Values estimated by a neural network for materials that may not exist.

With ML-r2SCAN with HSE06's shift, we obtain for non-crystalline Ga0.2As0.18S0.62 (remark: a learned potential made the glass; this method failed a lab check) an estimated E_g (Tauc) of 2.10 eV.

Calculations on non-crystalline Zr0.89Ge0.06Hf0.05O2 with ML-r2SCAN with HSE06's shift (remark: a learned potential made the glass; this method failed a lab check) yield an estimated E_g (Tauc) of 5.08 eV.